| Compound | Theory | Remark | n-type Schottky barrier height [eV] |
|---|---|---|---|
| cubic TiPtGe(110) covered by tetragonal Ta2Ni(211) | ML-r2SCAN+rVV10 with HSE06 band edges | this method failed a lab check | 0.9 |
| P63/mcm Mn5Ge3(0001) on Fm-3m HfO2(111) | ML-r2SCAN+rVV10 with HSE06 band edges | this method failed a lab check | 1.2 |
| hexagonal WS2(0001) covered by TiSi2(111) (Fddd) | ML-r2SCAN+rVV10 with HSE06 band edges | this method failed a lab check | 0.7 |
| tetragonal BaTe2(112) covered by hexagonal NbN(10-10) | ML-r2SCAN+rVV10 with HSE06 band edges | this method failed a lab check | 1.1 |
| tetragonal MgF2(100) covered by tetragonal RuO2(101) | ML-r2SCAN+rVV10 with HSE06 band edges | this method failed a lab check | 4.1 |
| rhombohedral Bi2Se3(0001) covered by tetragonal Sn(100) | ML-r2SCAN+rVV10 with HSE06 band edges | this method failed a lab check | -0.9 |
| rhombohedral RbTmO2(10-14) covered by orthorhombic Cu3Ge(001) | ML-r2SCAN+rVV10 with HSE06 band edges | this method failed a lab check; 4f levels left out | 2.3 |
| tetragonal Ba4Sb2O(001) covered by cubic YPt3(110) | ML-r2SCAN+rVV10 with HSE06 band edges | this method failed a lab check | 0.4 |
| I-4 Zr3Te(110) on Pnma YF3(010) | ML-r2SCAN+rVV10 with HSE06 band edges | this method failed a lab check | 2.6 |
| monoclinic BiSe2(100) covered by tetragonal TaP(001) | ML-r2SCAN+rVV10 with HSE06 band edges | this method failed a lab check | 0.6 |
| Cmcm TiSi2(010) on Fm-3m LaP(100) | ML-r2SCAN+rVV10 with HSE06 band edges | this method failed a lab check | -0.4 |
| tetragonal InGaAs2(100) [zincblende (110)] covered by monoclinic Pd5B2(100), coincidence cell 3 | ML-r2SCAN+rVV10 with HSE06 band edges | this method failed a lab check | 0.1 |